# Neural-network predictions for known or invented materials

LaLuO3/LaScO3 on KTaO3(001); an ML model of a dielectric-dependent hybrid + SOC (remark: this method failed a lab check); electron barrier from LaLuO3 into LaScO3: -0.8 eV
NaTa0.5Nb0.5O3/PbZrO3 on SrTiO3(001); an ML model of a dielectric-dependent hybrid + SOC (remark: this method failed a lab check); electron barrier from NaTa0.5Nb0.5O3 into PbZrO3: 0.4 eV
β-Al0.75In0.5Ga0.75O3/β-Al0.75Ga1.25O3 on β-Al0.25Ga1.75O3(−201); an ML model of a dielectric-dependent hybrid + SOC (remark: this method failed a lab check); electron barrier from β-Al0.75In0.5Ga0.75O3 into β-Al0.75Ga1.25O3: 0.4 eV
β-Al1.25Ga0.75O3/β-Al0.5Ga1.5O3 on β-Ga2O3(001); an ML model of a dielectric-dependent hybrid + SOC (remark: this method failed a lab check); electron barrier from β-Al1.25Ga0.75O3 into β-Al0.5Ga1.5O3: -0.7 eV
KNbO3/YGaO3 on K0.5Ag0.5Ta0.75Sb0.25O3(001); an ML model of a dielectric-dependent hybrid + SOC (remark: this method failed a lab check); electron barrier from KNbO3 into YGaO3: 2.6 eV
PbZrO3/La0.5Y0.5ScO3 on SrTiO3(001); an ML model of a dielectric-dependent hybrid + SOC (remark: this method failed a lab check); electron barrier from PbZrO3 into La0.5Y0.5ScO3: 2.3 eV
PbHfO3/LaYO3 on Y0.5Bi0.5Sc0.25Lu0.75O3(001); an ML model of a dielectric-dependent hybrid + SOC (remark: this method failed a lab check); electron barrier from PbHfO3 into LaYO3: 3.0 eV
KTaO3/Ba0.5Sr0.5TiO3 on SrSnO3(001); an ML model of a dielectric-dependent hybrid + SOC (remark: this method failed a lab check); electron barrier from KTaO3 into Ba0.5Sr0.5TiO3: -0.1 eV
β-Al1.25In0.5Ga0.25O3/β-Al0.75In0.25GaO3 on β-Al0.5In0.25Ga1.25O3(−201); an ML model of a dielectric-dependent hybrid + SOC (remark: this method failed a lab check); electron barrier from β-Al1.25In0.5Ga0.25O3 into β-Al0.75In0.25GaO3: -0.1 eV
La0.5Y0.5Al0.5In0.5O3/AgNbO3 on KTaO3(001); an ML model of a dielectric-dependent hybrid + SOC (remark: this method failed a lab check); electron barrier from La0.5Y0.5Al0.5In0.5O3 into AgNbO3: -3.0 eV
β-Al0.75In0.5Ga0.75O3/β-Al1.5In0.25Ga0.25O3 on β-Ga2O3(001); an ML model of a dielectric-dependent hybrid + SOC (remark: this method failed a lab check); electron barrier from β-Al0.75In0.5Ga0.75O3 into β-Al1.5In0.25Ga0.25O3: 0.8 eV
β-Al0.75In0.5Ga0.75O3/β-(Al0.375Ga0.625)2O3 on β-Al1.25In0.25Ga0.5O3(001); an ML model of a dielectric-dependent hybrid + SOC (remark: this method failed a lab check); electron barrier from β-Al0.75In0.5Ga0.75O3 into β-Al0.75Ga1.25O3: 0.7 eV
Ba0.5Ca0.5Hf0.25Sn0.75O3/BaGeO3 on BaSnO3(001); an ML model of a dielectric-dependent hybrid + SOC (remark: this method failed a lab check); electron barrier from Ba0.5Ca0.5Hf0.25Sn0.75O3 into BaGeO3: -2.6 eV
KTa0.5Sb0.5O3/SrSnO3 on SrTiO3(001); an ML model of a dielectric-dependent hybrid + SOC (remark: this method failed a lab check); electron barrier from KTa0.5Sb0.5O3 into SrSnO3: -0.8 eV
AgTa0.75Nb0.25O3/SrSnO3 on Sr0.5Pb0.5TiO3(001); an ML model of a dielectric-dependent hybrid + SOC (remark: this method failed a lab check); electron barrier from AgTa0.75Nb0.25O3 into SrSnO3: 0.5 eV
β-(Al0.75In0.25)2O3/β-(Al0.75Ga0.25)2O3 on β-Ga2O3(−201); an ML model of a dielectric-dependent hybrid + SOC (remark: this method failed a lab check); electron barrier from β-Al1.5In0.5O3 into β-Al1.5Ga0.5O3: 0.2 eV
NaTaO3/Ba0.5Sr0.5TiO3 on LaAl0.75Sc0.25O3(001); an ML model of a dielectric-dependent hybrid + SOC (remark: this method failed a lab check); electron barrier from NaTaO3 into Ba0.5Sr0.5TiO3: -0.4 eV
β-Al0.25In0.5Ga1.25O3/β-Al0.75In0.25GaO3 on β-In0.25Ga1.75O3(010); an ML model of a dielectric-dependent hybrid + SOC (remark: this method failed a lab check); electron barrier from β-Al0.25In0.5Ga1.25O3 into β-Al0.75In0.25GaO3: 0.8 eV
PbZr0.5Ti0.5O3/LaGaO3 on SrTiO3(001); an ML model of a dielectric-dependent hybrid + SOC (remark: this method failed a lab check); electron barrier from PbZr0.5Ti0.5O3 into LaGaO3: 1.5 eV
AgNbO3/PbSnO3 on LaInO3(001); an ML model of a dielectric-dependent hybrid + SOC (remark: this method failed a lab check); electron barrier from AgNbO3 into PbSnO3: 0.5 eV
Sr0.5Ca0.5TiO3/AgNbO3 on SrTiO3(001); an ML model of a dielectric-dependent hybrid + SOC (remark: this method failed a lab check); electron barrier from Sr0.5Ca0.5TiO3 into AgNbO3: -0.7 eV
Ba0.5Sr0.5Zr0.25Hf0.75O3/NaTa0.5Sb0.5O3 on BiScO3(001); an ML model of a dielectric-dependent hybrid + SOC (remark: this method failed a lab check); electron barrier from Ba0.5Sr0.5Zr0.25Hf0.75O3 into NaTa0.5Sb0.5O3: -1.2 eV
PbHfO3/BaTiO3 on KTaO3(001); an ML model of a dielectric-dependent hybrid + SOC (remark: this method failed a lab check); electron barrier from PbHfO3 into BaTiO3: -0.4 eV
BaSnO3/CaZr0.5Ge0.5O3 on KTaO3(001); an ML model of a dielectric-dependent hybrid + SOC (remark: this method failed a lab check); electron barrier from BaSnO3 into CaZr0.5Ge0.5O3: 3.0 eV